Estimated by a model fitted to DFT

ML-r2SCAN+rVV10 predicts that I4/mcm RbN3(001) on R-3m KLaO2(0001) has a work of separation of 0.3 J/m².

ML-r2SCAN+rVV10 gives R3m GeTe(11-20) on R-3c AlF3(10-14) a work of separation of 0.37 J/m².

ML-r2SCAN+rVV10 predicts that PtSi(100) (Pnma)/La10Si8O3(10-10) (P6/mmm) has a work of separation of 2.62 J/m².

ML-r2SCAN+rVV10 gives Zr(10-11) (P6_3/mmc)/WP2(111) (Cmc2_1) a work of separation of 4.29 J/m².

ML-r2SCAN+rVV10 gives LaH2(110) (Fm-3m)/HgPo(100) (Fm-3m) a work of separation of 1.98 J/m².

ML-r2SCAN+rVV10 predicts that Mo2N(100) (I4_1/amd)/Ba2ZnN2(001) (I4/mmm) (remark: this method failed a lab check: work of separation) has a work of separation of 1.26 J/m².

ML-r2SCAN+rVV10 predicts that TmTl(110) (Pm-3m)/ScAs(100) (Fm-3m) has a work of separation of 1.51 J/m².

ML-r2SCAN+rVV10 gives ScPt(110) (Pm-3m)/HfRu(110) (Pm-3m) a work of separation of 4.08 J/m².

ML-r2SCAN+rVV10 gives ScSb(100) (Fm-3m)/TaNi3(001) (Pmmn) a work of separation of 2.51 J/m².

ML-r2SCAN+rVV10 predicts that Pm-3m FeRh(110) on Imma NiFe2O4(100) [spinel (110)] (remark: this method failed a lab check: work of separation) has a work of separation of 1.96 J/m².

ML-r2SCAN+rVV10 gives Fm-3m Co2MnGa(110) on I-42d AgInS2(110) (remark: this method failed a lab check: work of separation) a work of separation of 1.89 J/m².

ML-r2SCAN+rVV10 predicts that TaRu(101) (P4/mmm)/Nb5Te4(110) (I4/m) has a work of separation of 2.18 J/m².

ML-r2SCAN+rVV10 predicts that In(101) (I4/mmm)/CoB(001) (Pnma) has a work of separation of 2.62 J/m².

ML-r2SCAN+rVV10 predicts that P63/mmc ScTe(10-10) on Cmcm HfTe5(010) has a work of separation of 0.47 J/m².

ML-r2SCAN+rVV10 predicts that RbAgO(110) (I4/mmm)/CaMg2Sb2(10-11) (P-3m1) has a work of separation of 0.59 J/m².

ML-r2SCAN+rVV10 predicts that TaB2(10-11) (P6/mmm)/Ni3Si(111) (Pm-3m) has a work of separation of 3.87 J/m².

ML-r2SCAN+rVV10 predicts that YIr2(110) (Fd-3m)/CaO(100) (Fm-3m) (remark: this method failed a lab check: work of separation) has a work of separation of 1.19 J/m².

ML-r2SCAN+rVV10 gives Co2MnAl(100) (Fm-3m)/SrZrO3(110) (Pm-3m) (remark: this method failed a lab check: work of separation) a work of separation of 1.73 J/m².

ML-r2SCAN+rVV10 predicts that MoO2(100) (P4_2/mnm)/CrB(010) (Cmcm) has a work of separation of 2.85 J/m².

ML-r2SCAN+rVV10 predicts that P63/mmc Co(0001) on Imma Ca3GeO(110) (remark: this method failed a lab check: work of separation) has a work of separation of 2.01 J/m².

ML-r2SCAN+rVV10 predicts that a Pt(001) coating on Cu2O(111) (cuprite type) (remark: this method failed a lab check: a work of adhesion's change between two substrates) has a work of separation of 2.53 J/m².

ML-r2SCAN+rVV10 predicts that La4Ti3O12(0001) (R-3)/ScPO4(110) (I4_1/amd) has a work of separation of 1.23 J/m².

ML-r2SCAN+rVV10 predicts that I41/amd YSi2(001) on Pm-3m Pd3Sn(111) has a work of separation of 2.77 J/m².

ML-r2SCAN+rVV10 predicts that KErTe2(10-11) (R-3m)/SrS(100) (Fm-3m) has a work of separation of 0.33 J/m².